Ti5MgO11 (space group Pnma, orthorhombic) by ML-r2SCAN meta-GGA -> effective mass (holes) 6.0 m0
CdCuAgSiS4 (space group I-4, tetragonal) by ML-r2SCAN meta-GGA -> effective mass (holes) 1.38 m0
UCs4S4 (space group I-42m, tetragonal) by ML-r²SCAN+rVV10 -> effective mass (holes) 10.9 m0
MnRb2I4 (space group I4/m, tetragonal) by ML-r²SCAN+rVV10 -> effective mass (holes) 2.86 m0